# Output of a DFT surrogate for real and hypothetical materials (not first-principles results)

- BaLuSiAgTe4 (P-1), (01-1) surface: ML-r²SCAN+rVV10 surface energy 0.45 J/m²
- Mn5Zn (P-62m), (0001) surface: ML-DFT (r2SCAN) surface energy 1.55 J/m²
- AlGa3As2P2(110) slab (Pmc21): ML-DFT (r2SCAN) surface energy 0.78 J/m²
- Mg6ZnCoO8(001) slab (P4/mmm): ML-r²SCAN+U surface energy 1.00 J/m²
- Cu3Au-type NaPb3(100) slab: ML-DFT (r2SCAN) surface energy 0.35 J/m²
- YMg3Ni2(112) slab (C2/m): ML-DFT (r2SCAN) surface energy 1.09 J/m²
- ZnTa4Te4Se4(100) slab (F-43m): ML-r²SCAN+rVV10 surface energy 0.42 J/m²
- InWO (P-1), (122) surface: ML-DFT (r2SCAN) surface energy 0.86 J/m²